Estimates from a network trained on simulations (not first-principles results):

When Ba2Sr4Ni3W3O18 [P31m] is calculated with ML-r2SCAN meta-GGA, the m<sub>h</sub>* is 3.4 m₀.
We ran ML-r2SCAN meta-GGA on a (50-1) slab of Zr<sub>2</sub>CoGe<sub>2</sub> [C2/m] and found that its work function is 3.90 eV.